Surrogate-model predictions

At the ML-estimated HSE06 level, the 1NN complex of Y occupying one Ga site with one Fe atom in place of a host Ga atom in wurtzite GaN (remark: shallow levels aren't counted) shows a transition level for +1/0 relative to the VBM of 0.06 eV.